| formula | symmetry | case | functional | remark | result |
|---|---|---|---|---|---|
| VBO$_4$ | #2 | Va$_{\mathrm{O}}$ defect | ML-HSE06 | further charges may be stable | acceptor ionization energy (−/0) 3.86 eV |
| cubic Cs$_2$TeBr$_6$(111) on top of tetragonal Hf$_5$Te$_4$(100) | - | - | ML-r2SCAN+rVV10 | this method failed a lab check | interface separation energy 0.52 J m⁻² |
| a-TiO$_2$-Nb$_2$O$_5$-ZrO$_2$ (32.9 mol% ZrO$_2$ and 22 mol% Nb$_2$O$_5$, balance TiO$_2$) | - | - | ML-r2SCAN with HSE06's shift | a learned potential made the glass; this method failed a lab check | predicted band gap energy by the Tauc method 4.17 eV |
| Np$_2$CdLiO$_8$(001) slab | #35 | from the bulk band edges | ML-HSE06 | - | ionization potential (IP) 7.24 eV |
| RbK2Br3 | P-3m1 | - | ML-r2SCAN+rVV10 | - | ΔE$_f$ -1.99 eV per atom |
| In$_2$Zr$_2$MgSi$_2$N$_8$ | #7 | - | ML-HSE06 | - | predicted VBM–CBM gap 3.41 eV |
| TiSrSiO$_5$ | #15 | Y$_{\mathrm{Sr}}$ defect, at the chemical potential limit most favorable to the defect | ML-r2SCAN with HSE06 band edges | further charges may be stable | defect formation energy at mid-gap -1.41 eV |
| In$_2$CuBa(130) slab | #63 | - | ML-r2SCAN | - | E$_{surf}$ 0.60 J m⁻² |
| KCs$_2$P | #139 | - | ML-LAK | - | ΔE$_f$ -0.27 eV per atom |
| cubic NdTe(100) on orthorhombic Sr$_3$P$_4$(110) | - | - | ML-r2SCAN+rVV10 with HSE06 band edges | this method failed a lab check; 4f levels left out | n-type barrier height 0.26 eV |
| C$_{13}$H$_{13}$BrN$_2$O$_4$ | #2 | - | ML-r2SCAN+rVV10 | - | CBM effective mass 8.0 m_0 |
| two-layer CoFeTe4 | - | - | ML-r2SCAN+rVV10 | this method failed a lab check | separation work 0.574 J m⁻² |
| BaCa5Mg2 | Immm | - | ML-r2SCAN | - | Drude plasma energy ħΩ_p 2.73 eV |
| a-Ge$_{35}$S$_{33}$Se$_{23}$Sb$_9$ | - | - | ML-r2SCAN+rVV10 | a learned potential made the glass | density 4.04 g/cc |
| cubic LiF(100) deposited on orthorhombic Sr$_3$As$_4$(110) | - | - | ML-r2SCAN+rVV10 with HSE06 band edges | - | hole barrier from the film into the substrate -6.19 eV |
| LaPd gate electrode on amorphous SiO$_2$ | - | - | ML-r2SCAN | a learned potential made the glass; this method failed a lab check | Φ$_m$,eff 3.09 eV |
| amorphous Si54La46 oxide | - | - | ML-r2SCAN | a learned potential made the glass | predicted bandgap with tail states 4.56 eV |
| SnMgBaTe$_4$ | #43 | Vac$_{\mathrm{Te}}$ defect | ML-DD-RSH-CAM | further charges may be stable | donor level (0/+) above E$_v$ 0.69 eV |
| Mn2Ga3TcPt6(310) surface | Pm-3m | - | ML-r2SCAN | - | E$_{surf}$ 1.62 J m⁻² |
| YNbS3 | Pnma | - | ML-r2SCAN | - | CBM effective mass 1.16 m_0 |
| Bi$_3$Pt$_2$Te | #4 | - | ML-r2SCAN+rVV10 | - | shear modulus 35.7 GPa |
| a-Si$_{0.81}$B$_{0.19}$O$_{1.03}$N$_{0.58}$ | - | - | ML-r2SCAN with HSE06's shift | a learned potential made the glass; this method failed a lab check | predicted band gap energy by the Tauc method 5.34 eV |
| V2O5 | Pmmn | (110) surface, from the bulk band edges | ML-r2SCAN | - | ionization potential (IP) 8.27 eV |
| CeIn3Bi7O18 | P1 | - | ML-r2SCAN | - | total (electronic + ionic) dielectric constant 36.6 |